Estimated by a model fitted to DFT

1. Pd (100) on top of NaBr (100): surrogate r2SCAN+rVV10 (remark: this method failed a lab check: work of separation) work of separation 0.71 J/m²
2. Fm-3m LiBr(110) on Pm-3m KMgF3(100): surrogate r2SCAN+rVV10 work of separation 0.48 J/m²
3. Sb (01-15) on top of KLaO2 (0001): surrogate r2SCAN+rVV10 (remark: this method failed a lab check: work of separation) work of separation 0.3 J/m²
4. Mg (0001) on top of NbB (010): surrogate r2SCAN+rVV10 (remark: this method has passed no lab check, and failed one on pairs that react) work of separation 2.61 J/m²